| formula | symmetry | case | functional | remark | result |
|---|---|---|---|---|---|
| Hf3ZrVPt4 | Cmme | (201) surface | ML-RPBE | - | DFT-RPBE OH adsorption energy -1.8 eV |
| Co5TaY2C2 | P4/mbm, tetragonal | - | ML-r2SCAN | - | plasma energy ħω_p 2.2 eV |
| Zr2WN2 | P4/nmm | (103) surface | ML-r2SCAN | - | specific surface energy 2.2 J m-2 |
| fcc indium | - | dilute Cu solute | ML-r2SCAN | - | solution energy E_sol (elemental solute reference) 0.7 eV |
| N in Pt at 450 K | - | - | ML-r2SCAN | - | Gibbs free energy of grain boundary segregation -0.4 eV |
| AgCl(100) on a HgCdTe2(001) [zincblende (100)] substrate | - | - | ML-r2SCAN+rVV10 with HSE06 band edges | - | band offset VBM(AgCl) − VBM(HgCdTe2) -0.7 eV |
| amorphous ZrO2–Ti3W interface | - | - | ML-r2SCAN | a learned potential made the glass | rigid work of separation 4.3 J m-2 |
| Fe2Bi6Se9O3 | P-1 | interstitial O, in the growth that favours it most | ML-r2SCAN with HSE06 band edges | further charges may be stable | ΔH_f (E_F = E_VBM + E_g/2) 1.1 eV |
| bixbyite-structured Y2O3(110) with a Sb(0001) overlayer | - | - | ML-r2SCAN+rVV10 with HSE06 band edges | - | Schottky barrier height for electrons 3.2 eV |
| BaMg2As2(0001) on hexagonal MoS2(0001) | - | - | ML-r2SCAN+rVV10 | this method failed a lab check | work of separation W_sep 0.5 J m-2 |
| amorphous Ge15Se32Te53 | - | - | ML-r2SCAN+rVV10 | a learned potential made the glass | E 17 GPa |
| Mo5Si3(110) deposited on SnO2(100), fit 3 | - | - | ML-r2SCAN+rVV10 with HSE06 band edges | this method failed a lab check | Schottky barrier height for electrons -0.4 eV |
| AlIn2N3 | Imm2, orthorhombic | C_{N} defect, in the growth that favours it most | ML-r2SCAN with HSE06 band edges | further charges may be stable | ΔH_f (E_F = E_VBM + E_g/2) 3.3 eV |
| Pnma PdSi(101) on Fm-3m CeO2(111) | - | - | ML-r2SCAN+rVV10 with HSE06 band edges | this method failed a lab check | Schottky barrier height for electrons 0.7 eV |
| a-WLaSiOxNy (W:La:Si = 66:23:11, O:N = 70:30) | - | - | ML-r2SCAN+rVV10 | a learned potential made the glass | density 6.7 g cm⁻³ |
| CrGeTe3 (2L) | - | - | ML-r2SCAN+rVV10 | this method failed a lab check | ideal work of separation 0.29 J m-2 |
| Al3PrBr12(001) slab | P2_1/m, monoclinic | from the bulk band edges | ML-HSE06 | 4f levels left out | valence band maximum below the vacuum level 8.1 eV |
| YbNdAl2P2Pt4(101) slab | P4/nmm, tetragonal | - | ML-r2SCAN | - | workfunction 3.6 eV |
| Pt4RhV5 | P4/mmm, tetragonal | Rh and Pt on each other's sites, charge: 0 | ML-r2SCAN | - | formation energy of a close antisite pair 0.0 eV |
| InCu2Tm2(201) slab | P4/mbm, tetragonal | - | ML-r2SCAN | - | workfunction 3.6 eV |
| HfZrGe2SbTe | P4/nmm | - | ML-r2SCAN+rVV10 | - | shear modulus 64 GPa |
| MgGaSn4 | P21/c | neutral Sn vacancy, Sn-rich | ML-r2SCAN | - | formation enthalpy 0.4 eV |
| Mg3Rh4Al | I41/amd | - | ML-r2SCAN | - | formation energy per atom -0.7 eV per atom |
| ZrH2(112) deposited on AlN(10-10), fit 2 | - | - | ML-r2SCAN+rVV10 with HSE06 band edges | this method failed a lab check | Schottky barrier height for electrons 2.2 eV |
| PtSi(100) deposited on InGa3N4(010) [wurtzite (11-20)] | - | - | ML-r2SCAN+rVV10 with HSE06 band edges | this method failed a lab check | Schottky barrier height for electrons 0.3 eV |
| Pt2Ca3O7(100) slab | Cmc2_1, orthorhombic | - | ML-r2SCAN | - | specific surface energy 1.0 J m-2 |
| monolayer PtSe2 on Al(110) | - | - | ML-r2SCAN+rVV10 | - | unrelaxed W_sep 0.8 J m-2 |
| Ti6FeGeO16 | Pmmn, orthorhombic | - | ML-r2SCAN+U and HSE06 | - | high-frequency dielectric constant 6.3 |
| amorphous Al2O3–Ta3Cd interface | - | - | ML-r2SCAN | a learned potential made the glass | rigid work of separation 1.4 J m-2 |
| Ca2ZnMoN4 | Pmn21 | - | ML-r2SCAN | - | effective mass of holes 2.5 mₑ |
| CrScMgS4 | Imma, orthorhombic | - | ML-r2SCAN | - | effective mass of holes 1.5 mₑ |
| Ag13Si2 | C2/m, monoclinic | - | ML-r2SCAN+rVV10 | - | shear modulus 28 GPa |